Machine-learning estimates, not calculations

{"compound": "P-6m2 WN(10-10) on Fm-3m LiCl(100)", "method": "ML-estimated r²SCAN+rVV10", "remark": "this method failed a lab check: work of separation", "interface separation energy [J m-2]": 0.27}
{"compound": "monoclinic NbSe3(001) grown on rhombohedral PdCoO2(01-15)", "method": "ML-estimated r²SCAN+rVV10", "interface separation energy [J m-2]": 1.46}
{"compound": "Pna21 MgSiN2(010) on R-3c Ga2O3(01-12)", "method": "ML-estimated r²SCAN+rVV10", "interface separation energy [J m-2]": 3.5}
{"compound": "Pd(111) bonded to TaN-terminated Ta2N(11−21) (ε-Fe2N type)", "method": "ML-estimated r²SCAN+rVV10", "remark": "this method has passed no lab check, and failed one on pairs that react", "work of interfacial separation per unit area [J m-2]": 4.6}
{"compound": "L12 HfIr3(100) grown on TiSi2-type RuAl2(001)", "method": "ML-estimated r²SCAN+rVV10", "remark": "this method failed a lab check: work of separation", "interface separation energy [J m-2]": 4.81}
{"compound": "cubic YPt3(111) grown on orthorhombic SrZnO2(001)", "method": "ML-estimated r²SCAN+rVV10", "remark": "this method failed a lab check: work of separation", "interface separation energy [J m-2]": 1.82}
{"compound": "orthorhombic ZrSi(001) grown on tetragonal Sr4As2O(001)", "method": "ML-estimated r²SCAN+rVV10", "remark": "this method failed a lab check: work of separation", "interface separation energy [J m-2]": 1.21}
{"compound": "B2 ErMg(100) grown on hexagonal NdGa2(0001)", "method": "ML-estimated r²SCAN+rVV10", "interface separation energy [J m-2]": 2.73}
{"compound": "C15 YRh2(100) grown on TaN(10-11) (P-62m)", "method": "ML-estimated r²SCAN+rVV10", "interface separation energy [J m-2]": 3.33}
{"compound": "Cu(111) bonded to PdSi(111) (MnP type)", "method": "ML-estimated r²SCAN+rVV10", "remark": "this method has passed no lab check, and failed one on pairs that react", "work of interfacial separation per unit area [J m-2]": 2.66}
{"compound": "MAX-phase Zr2InN(0001) grown on cubic CaSe(100)", "method": "ML-estimated r²SCAN+rVV10", "remark": "this method failed a lab check: work of separation", "interface separation energy [J m-2]": 1.14}
{"compound": "La(111) bonded to HfSi(210) (FeB type)", "method": "ML-estimated r²SCAN+rVV10", "remark": "this method has passed no lab check, and failed one on pairs that react", "work of interfacial separation per unit area [J m-2]": 2.39}
{"compound": "β-Ta2N(0001) grown on bcc Nb(110)", "method": "ML-estimated r²SCAN+rVV10", "interface separation energy [J m-2]": 5.35}
{"compound": "413 MAX phase AlTi4N3(0001) grown on α-B6O(10-11)", "method": "ML-estimated r²SCAN+rVV10", "remark": "this method failed a lab check: work of separation", "interface separation energy [J m-2]": 5.31}
{"compound": "fcc Cu(111) grown on hexagonal InGaO3(0001)", "method": "ML-estimated r²SCAN+rVV10", "remark": "this method failed a lab check: work of separation", "interface separation energy [J m-2]": 1.12}
{"compound": "cubic RbCl(100) grown on rutile CoF2(100)", "method": "ML-estimated r²SCAN+rVV10", "interface separation energy [J m-2]": 0.4}
{"compound": "WC-type MoP(10-10) grown on hexagonal NdGa2(0001)", "method": "ML-estimated r²SCAN+rVV10", "interface separation energy [J m-2]": 2.99}
{"compound": "tetragonal HgCdTe2(001) [zincblende (100)] grown on monoclinic Ga2Se3(010)", "method": "ML-estimated r²SCAN+rVV10", "interface separation energy [J m-2]": 0.31}
{"compound": "body-centered tetragonal In(110) grown on tetragonal YSi2(103)", "method": "ML-estimated r²SCAN+rVV10", "interface separation energy [J m-2]": 1.08}
{"compound": "fcc Co(111) grown on cubic MgPd(111)", "method": "ML-estimated r²SCAN+rVV10", "interface separation energy [J m-2]": 2.85}
{"compound": "W(110) bonded to TiSi(001) (FeB type)", "method": "ML-estimated r²SCAN+rVV10", "remark": "this method has passed no lab check, and failed one on pairs that react", "work of interfacial separation per unit area [J m-2]": 3.98}
{"compound": "A15 Nb3Au(100) grown on tetragonal YB4(001)", "method": "ML-estimated r²SCAN+rVV10", "interface separation energy [J m-2]": 4.75}
{"compound": "Pm-3m HoHg(110) on P4/mmm K2PdCl4(201)", "method": "ML-estimated r²SCAN+rVV10", "remark": "this method failed a lab check: work of separation", "interface separation energy [J m-2]": 1.6}
{"compound": "rocksaline MgMoN2(10-10) grown on grossite CaAl4O7(100)", "method": "ML-estimated r²SCAN+rVV10", "interface separation energy [J m-2]": 1.16}
{"compound": "Cu(001) bonded to V-terminated V3Si(001) (A15 type)", "method": "ML-estimated r²SCAN+rVV10", "remark": "this method has passed no lab check, and failed one on pairs that react", "work of interfacial separation per unit area [J m-2]": 3.73}
{"compound": "fluorite-type NiSi2(111) grown on ε-GaSe(0001)", "method": "ML-estimated r²SCAN+rVV10", "remark": "this method failed a lab check: work of separation", "interface separation energy [J m-2]": 0.34}
{"compound": "L12 CuAu3(111) grown on fcc Rh(110)", "method": "ML-estimated r²SCAN+rVV10", "interface separation energy [J m-2]": 3.37}
{"compound": "orthorhombic Ca2Ge(001) grown on perovskite GdGaO3(110)", "method": "ML-estimated r²SCAN+rVV10", "interface separation energy [J m-2]": 1.22}
{"compound": "Ni(111) on LaInO3(001) (orthorhombic perovskite structure)", "method": "ML-estimated r²SCAN+rVV10", "remark": "this method failed a lab check: a work of adhesion's change between two substrates", "work of interfacial separation per unit area [J m-2]": 1.89}
{"compound": "Fm-3m KBr(110) on Cmc21 ZrGeTe4(010)", "method": "ML-estimated r²SCAN+rVV10", "interface separation energy [J m-2]": 0.19}
{"compound": "cubic IrP3(110) grown on half-Heusler HoAuSn(110)", "method": "ML-estimated r²SCAN+rVV10", "interface separation energy [J m-2]": 2.37}
{"compound": "cubic YbHg(111) grown on cubic ScPdSb(100)", "method": "ML-estimated r²SCAN+rVV10", "remark": "this method failed a lab check: work of separation", "interface separation energy [J m-2]": 1.75}